Learned estimates of DFT results

1. Zr2AuCu3Al2 (#156): ML-DFT-r2SCAN bulk resistivity times mean free path along the axis where the product is largest 40.3 ×10⁻¹⁶ Ω m²
2. Ti3RhAl3 (Cmcm): ML-DFT-r2SCAN Im ε_inter at ħω = 1 eV 38.6
3. Cs2CuF6(111) slab (#225): ML-r2SCAN+U energy of occupied surface states above the valence band maximum 0.193 eV
4. Li3W2N5 (#36), H interstitial: ML-r2SCAN, against HSE06's band edges deepest defect energy level (above the VBM or below the CBM, whichever is closer) 0.67 eV